Surrogate-model predictions

Mn hopping between interstitial positions in orthorhombic hafnia (HfO2) (space group Pca2_1) (polar orthorhombic, singly positive) was studied in ML-estimated HSE06, where its migration barrier equals 2.44 eV.
Within ML-predicted HSE06, O migration by the vacancy mechanism in SiC (space group F-43m) (3C, on Si's site, paired with a vacancy of Si, charge -2) is found to have a migration barrier of 6.17 eV.